Wherever a method is named below, the value is a machine-learned estimate of what it would give, not a calculation or measurement. Some random noise has been added.

This section concerns the Cr_i defect at the junction of Cr (bcc) and Si(111) (remark: an idealized interface), whose interface segregation energy (referenced to the dopant inside the semiconductor, negative if the best interface site attracts it) in ML-estimated r2SCAN is -3.1 eV.
Estimated film-substrate work of separation (including relaxation, with the impurity remaining on the surface where it is more stable) for Ru(0001) deposited over 12.5 F atoms per square nanometre on Zr-terminated orthorhombic perovskite-type CaZrO<sub>3</sub>(010) (remark: this method failed a lab check: a work of adhesion's change between two substrates) (ML-estimated r²SCAN+rVV10): about 1.7 J/m².
If ML-estimated r2SCAN is used for a single Te atom replacing Si placed at the ScPt (relaxed from COD 1523662)-on-SiGe(001) interface (remark: an idealized interface), the resulting interfacial segregation energy (energy at the preferred interface site, taking the semiconductor interior as zero) is about -2.4 eV.
Turning to a missing O atom complexed with the W interstitial in hexagonal lanthanum oxide, the ML-estimated HSE06 binding energy (positive if they attract) (between neutral defects) amounts to about 1.20 eV.
The ML-estimated r2SCAN prediction for the interface segregation energy of an interface between YPd<sub>3</sub> and Si(001) containing the Cr interstitial (remark: an idealized interface) is -1.57 eV.
ML-estimated HSE06 binding energy Eb (neutral pair from neutral constituents, energy released on pairing) for an Ag_i-Sb_O pair in rutile titanium dioxide: 2.2 eV.
For the vacancy-centred NSe2V cluster in diamond cubic silicon (Fd-3m, no. 227), the total neutral-cluster binding energy at the ML-estimated HSE06 level of theory is 7.9 eV.
Within ML-estimated HSE06, the pairing energy (neutral defects, positive means attraction) for the Y_Cu-Cr_Cu associate in cuprite cuprous oxide comes to about 0.9 eV.
Next is Al on Ge's site next to interstitial N in zinc-blende SiGe (F-43m, an ordered alloy), where ML-estimated HSE06 puts the binding energy Eb (neutral pair from neutral constituents, energy cost of separating the pair) at 1.5 eV.
